Surrogate-model predictions for known or invented materials (not first-principles results)

formula & symmetry & system & method & result \\
\hline
rhombohedral NpSn₆S₈ (112̄0) surface & R3̄, No. 148 & - & ML-RPBE & adsorption energy of O by RPBE 0.96 eV \\
orthorhombic UPt₂Si (010) surface & Pnma, No. 62 & - & ML-BEEF-vdW, on RPBE's structures & adsorption energy of CO by BEEF-vdW -1.06 eV \\
tetragonal Nb₃As (110) surface & P4₂/n, No. 86 & - & ML-RPBE & adsorption energy of H by RPBE -0.73 eV \\
orthorhombic YIrB₄ (001) surface & Pbam, No. 55 & - & an ML model of the study of adsorption in HSE06 (starting from r2SCAN's structures) & adsorption energy of O by HSE06 -1.39 eV \\
Zr2Ti2Si2SnGe & Cmm2 & (100) surface & ML-RPBE & adsorption energy of H by RPBE -0.29 eV \\
Y2Sc2Cu3Rh & Pmm2 & (100) surface & ML-r2SCAN meta-GGA & adsorption energy of H by r2SCAN -0.97 eV \\
monoclinic Ag₆Ga₅Al (001) surface & C2/m, No. 12 & - & ML-RPBE & adsorption energy of H by RPBE 0.39 eV \\
Fe3Co & I-4 & (100) surface & ML-RPBE & adsorption energy of H by RPBE -0.49 eV \\
monoclinic Ra₄Zn₉Si₃Hg₄As₁₃ (001) surface & P2/m, No. 10 & - & an ML model of the study of adsorption in HSE06+D4 (starting from r2SCAN's structures) & adsorption energy of NH3 by HSE06+D4 -0.84 eV \\
trigonal ScMoN₂ (011̄1) surface & P3m1, No. 156 & - & ML-RPBE & adsorption energy of H by RPBE -0.70 eV \\
HoRu4B4 & I41/acd & (112) surface & ML-RPBE & adsorption energy of H by RPBE -0.68 eV \\
hexagonal Li₂PdSi (101̄2) surface & P6₃/mmc, No. 194 & - & an ML model of the study of adsorption in HSE06+D4 (starting from r2SCAN's structures) & adsorption energy of O by HSE06+D4 -1.60 eV \\
triclinic KNd(SO₄)₂ (101̄) surface & P1̄, No. 2 & - & ML-r2SCAN meta-GGA & adsorption energy of F by r2SCAN 1.57 eV \\
Cs2ZnZrS4 & Fddd & (111) surface & an ML model of the study of adsorption in HSE06+D4 (starting from r2SCAN+rVV10's structures) & adsorption energy of S by HSE06+D4 0.57 eV \\
tetragonal NRu₄Ga₅ (001) surface & P4/nmm, No. 129 & - & ML-RPBE & adsorption energy of CO by RPBE -0.50 eV \\
rhombohedral ordered FeCo₂Sn₀.₅Si₀.₅ (112̄0) surface & R3̄m, No. 166 & - & ML-RPBE & adsorption energy of H by RPBE -0.59 eV \\
orthorhombic Sc₃Rh (102) surface & Pnma, No. 62 & - & ML-RPBE & adsorption energy of H by RPBE -0.96 eV \\
Mg4Si2Hg2Te5Se5 & I212121 & (011) surface & an ML model of the study of adsorption in HSE06+D4 (starting from r2SCAN's structures) & adsorption energy of COOH by HSE06+D4 -0.52 eV \\
La2MgIr2 & Immm & (150) surface & ML-RPBE & adsorption energy of H by RPBE -0.58 eV \\
tetragonal dinickel boride (211) surface & I4/mcm, No. 140 & - & an ML model of the study of adsorption in HSE06 (starting from r2SCAN's structures) & adsorption energy of CO by HSE06 -1.81 eV \\
monoclinic AgZn₄GaS₆ (100) surface & P2₁, No. 4 & - & ML-RPBE & adsorption energy of OH by RPBE 1.26 eV \\
RbTaI6 & R-3 & (10-14) surface & an ML model of the study of adsorption in HSE06 (starting from r2SCAN's structures) & adsorption energy of H by HSE06 0.54 eV \\
tetragonal YRhSc₅ (112) surface & P4/mmm, No. 123 & - & ML-r2SCAN meta-GGA & adsorption energy of O by r2SCAN -3.88 eV \\
orthorhombic Mn₉Ag₁₀Sb₁₁ (001) surface & Pmma, No. 51 & - & ML-BEEF-vdW, on RPBE's structures & adsorption energy of S by BEEF-vdW -0.59 eV \\